solid solution of yttrium in molybdenum at a temperature of 900 K | ML-DFT-r2SCAN | free energy of segregation to grain boundaries: -1.40 eV
Zn8Se7S [#216], N_S defect | an ML model of the study of a defect (r2SCAN, against HSE06's band edges) (remark: further charges may be stable) | defect's formation energy in mid-gap, under the growth that favours it: 1.62 eV
NbSe2/1L α-In2Se3 (tetrahedral In down) contact | ML-r2SCAN+rVV10 with HSE06 band edges (remark: this method failed a lab check) | electron barrier: 1.34 eV
La (111)/HfSiO4 (101) | ML-r2SCAN+rVV10 with HSE06 band edges | electron barrier: 2.36 eV
solid solution of oxygen in palladium at a temperature of 650 K | ML-DFT-r2SCAN | free energy of segregation to grain boundaries: -0.54 eV
Ba3CaHf4O12 [#6] | ML-DFT-r2SCAN | mean lattice thermal conductivity with one isotope of each element at 300 K by the Boltzmann equation in r2SCAN: 3.4 W/(m K)
potassium metathiosilicate (K2SiS3) [#12] | ML-r2SCAN+rVV10 (remark: without LO-TO splitting) | top optical phonon: 595 cm⁻¹
NbC8 [#55] | ML-DFT-PBEsol | bulk modulus: 259 GPa
(041)-oriented Fe5Co surface [#65] | ML-DFT-r2SCAN | work function: 4.01 eV
V2AlC/GaN (10-10) Schottky contact | ML-DFT-r2SCAN | interface energy: 0.81 J/m²
SrHf0.5Ti0.5O3/KTa0.25Nb0.75O3 on NdGaO3(001) | an ML model of a dielectric-dependent hybrid+SOC (remark: this method failed a lab check) | hole barrier from the first layer into the second: -0.05 eV
Al (110)/1L HfS2 contact | ML-r2SCAN+rVV10 | unrelaxed work of separation: 0.73 J/m²
Rh (100)/1L WSe2 contact | ML-r2SCAN+rVV10 | unrelaxed work of separation: 1.35 J/m²
amorphous Ge31Se47Te22 | ML-r2SCAN+rVV10 (remark: a learned potential made the glass) | Young's modulus: 17.4 GPa
Al2SbP [#115], P_Al defect, growth conditions giving the lowest defect formation energy | ML-r2SCAN with HSE06 band edges (remark: further charges may be stable) | formation energy with Fermi level in mid gap: 2.42 eV
amorphous Ga–B–C alloy (68 at.% Ga, 21 at.% B and 11 at.% C) | ML-DFT-r2SCAN (remark: a learned potential made the glass) | formation energy: 0.21 eV/atom
CoAl5(BO3)6 [#14], Be_B defect | ML-DFT-HSE06 (remark: further charges may be stable) | transition level above valence band (0/-1): 1.00 eV
Ba4Al3InTe10 [#41] | ML-DFT-r2SCAN | shear modulus: 12.9 GPa
amorphous Hf64Si16P16B4 oxide | ML-r2SCAN+rVV10 (remark: a learned potential made the glass) | Young's modulus: 102 GPa
AgNb2F12 [P-1], (001) surface | ML-r2SCAN+D4 | ionization potential: 9.66 eV
Ti2Pb2N [P-3m1] | ML-DFT-r2SCAN | energy of formation: -0.76 eV per atom
a-Ge–Si–Sb–Se–S (4 at.% Ge, 26 at.% Si, 15 at.% Sb, 6 at.% Se and 49 at.% S) | ML-DFT-HSE06 (remark: a learned potential made the glass) | estimated gap without tail states: 2.56 eV
TiAsS2 [#164] | ML-r2SCAN+D4 | bulk modulus: 38.1 GPa
amorphous Al63Ca37 oxynitride with 50% N | ML-r2SCAN+rVV10 (remark: a learned potential made the glass) | formation energy: -2.25 eV/atom
amorphous niobium alloy (mass density 3.044 g cm⁻³) | ML-r2SCAN+rVV10 (remark: a learned potential made the glass) | formation energy: 0.34 eV/atom
Ir (001)/OsB2 (210) | ML-r2SCAN+rVV10 (remark: this method failed a lab check) | work of separation: 4.50 J/m²
(20-1)-oriented K2MgNp2S6 surface [#12] | ML-r2SCAN+rVV10 | ionization potential: 4.12 eV
amorphous niobium silicon oxide (Si/(Nb+Si) = 0.3) | ML-r2SCAN with HSE06's shift (remark: a learned potential made the glass; this method failed a lab check) | estimated Tauc gap: 4.35 eV
Fe4PdPt [#216] | ML-DFT-HSE06 | estimated band gap: 0.00 eV
(10-1)-oriented Mg2Nb2O7 surface [#14], from the bulk band edges | ML-DFT-r2SCAN | ionization potential: 7.81 eV
(100)-oriented Sr3Mn3V4O16 surface [#2] | ML-r2SCAN+U | ionization potential: 4.86 eV
ZrCr2/ZnO (0001) Schottky contact | ML-DFT-r2SCAN | interface energy: -3.40 J/m²